These notes report only estimates from a machine-learned model of what the named methods would give, not calculations or measurements. Some random noise has been added.

[estimated DFT-HSE06] The Eb (neutral defects, energy cost of separating the pair) for Br on Te's site next to interstitial Na in zinc-blende CdTe (F-43m) is 0.3 eV.
The estimated DFT-r2SCAN energy of segregation (dopant at the optimal interface site minus dopant in the semiconductor) for Fe3Si on Si(111) with the Na_i defect at the interface (remark: an idealized interface) is -1.8 eV.
Next is the Cu(111)/molybdenum disilicide-structured WSi2(001) boundary decorated with C at a coverage of 0.60 ML (remark: not checked against measurements), where estimated DFT-r2SCAN puts the relaxed separation work at about 1.1 J/m2.
Note that the estimated DFT-HSE06 binding energy (positive if they attract) (between neutral defects) for Se_Si–Hf_i in Si-I is 0.9 eV.
In this work, the E_bind for neutral pair from neutral constituents (energy cost of separating the pair) for Zn_{i}–Pd_{i} in carbon (Fd-3m, #227) at the estimated DFT-HSE06 level is 3.5 eV.
Estimated r2SCAN+rVV10 relaxed work of separation (cost per unit area of detaching the film, with the impurity on the more favourable face) for TiN(001) on MnP-structured PtSi(111) with H at a coverage of 0.57 ML trapped beneath the film (remark: this method has passed no lab check, and failed one on pairs that react): about 0.4 J/m2.
With the estimated DFT-r2SCAN functional, the interfacial segregation energy for an interface between Cr (bcc) and Si(100) containing the N_Si substitutional defect (remark: an idealized interface) works out to about -1.83 eV.
